Se16H19NO in P-1; ML-r²SCAN+rVV10; CB1–CB2 separation: 0.12 eV
Ag1 Ba1 Sb1 in P63/mmc, hexagonal, C at the Sb position (C(Sb)); ML-r²SCAN+rVV10 with HSE06 band edges (remark: further charges may be stable); charge-state transition level (0/-) under the CBM: 0.47 eV
film of Sn(100) on V-terminated V3Si(111); ML-r²SCAN+rVV10 (remark: this method failed a lab check); W_adh (upper limit 2 × metal surface energy): 1.18 J/m2
Ba3 O10 Ta3 in Cmcm, orthorhombic; ML-r2SCAN; interband ε_2 at 5 eV: 2.41